Surrogate-model predictions for possibly hypothetical materials

glassy Ge13Sb22Te47Se9S9 by an ML model of a learned potential -> density (d) 5.32 g/cm³
Mg5Ga2Se8 in P-4, (101) surface by ML-DFT (r2SCAN) -> γ_surf 0.53 J/m2
amorphous S92Ta8 oxide by ML-DFT (r2SCAN) (remark: a learned potential made the glass) -> static dielectric constant 7.00
Mg4Ga2WN2 in I4_1/amd by ML-DFT (r2SCAN) -> bulk modulus K 104 GPa
InGaAs (68.75% In)/InAlAs (56.25% In), strained to Si (001) by ML-HSE06 with spin–orbit coupling (remark: this method failed a lab check) -> conduction-band offset (second layer minus the first layer) 0.43 eV
N18H18S4 in P21/c by ML-r2SCAN+rVV10 -> CBM effective mass 4.1 m_e
calcium fluoride bromide in Pna2_1 by ML-DFT (r2SCAN) -> clamped-ion permittivity ε_∞ computed with the r2SCAN functional 2.92
WC(10-10) [P-6m2]/La2SiO5(010) [P2_1/c] interface by ML-r2SCAN+rVV10 with HSE06 band edges (remark: this method failed a lab check) -> barrier height Φ_Bn 3.49 eV